Surrogate-model predictions for real and hypothetical materials (not calculations).

triclinic Ca₂HfZr₉N₄O₁₆ [P1] by ML-HSE -> clamped-ion dielectric permittivity ε(∞) 4.55
orthorhombic BaSm₂LuAg₃O₁₀ [Pma2] by ML-r²SCAN -> optical dielectric constant calculated with r2SCAN 6.05